Predictions of a model fitted to DFT for possibly hypothetical materials (not first-principles results).

| Formula | Theory | Remark | W<sub>sep</sub> [J/m^2] |
|---|---|---|---|
| Y(0001) on TiSi2(001) (C49 structure) | ML-r²SCAN+rVV10 | this method failed a lab check | 3.08 |